Within ML-r2SCAN+rVV10 with HSE06 band edges, single-layer phosphorene contacted by VSe2 (remark: this method failed a lab check) is found to have an electron barrier of 1.17 eV. Cu-site Co in orthorhombic ErCuS2 (Pnma, No. 62) was studied in ML-HSE06 (remark: further charges may be stable; 4f levels left out), where its transition level above valence band (+1/0) equals 1.08 eV. Within ML-r²SCAN, the (101) tetragonal La2MgGaN surface (P4/mmm, No. 123) is found to have a surface energy of 0.98 J/m2. the (141) orthorhombic Ca7RhN6 surface (Ibam, No. 72) was studied in ML-r²SCAN, where its ionization energy equals 2.64 eV. the (010) monoclinic Ac2Ca2NiMnNb2O12 surface (Cc, No. 9) was studied in ML-r²SCAN, where its surface energy equals 1.18 J/m2. Within ML-r²SCAN, amorphous La0.6Ca0.4O1.3 (remark: a learned potential made the glass) is found to have a static dielectric constant of 21.3. Zr on β-Ga2O3(001) was studied in ML-r²SCAN, where its interface energy equals -5.11 J/m². tetragonal MgBe3Te4 (I-42m, No. 121) (temperature: 300) was studied in ML-r²SCAN, where its mean lattice thermal conductivity with one isotope of each element at 300 K by the Boltzmann equation in r2SCAN equals 22.8 W/(m K). In0.5Ga0.5P/Si0.53125Ge0.46875 on GaAs(110) was studied in ML-HSE06 with spin–orbit coupling (remark: this method failed a lab check), where its electron barrier from the first layer into the second equals -0.34 eV. Within ML-HSE06, RbFeP3O9 (P1) is found to have an estimated band gap of 4.09 eV. Within ML-r2SCAN+rVV10 with HSE06 band edges, P6/mmm LaCu2(0001) on P6322 BaAl2O4(0001) (remark: this method failed a lab check) is found to have an electron barrier of 0.99 eV. Fe on Mg's site in MgZnO2 (Pmc21) was studied in ML-HSE06 (remark: further charges may be stable), where its transition level above valence band (+1/0) equals 3.04 eV.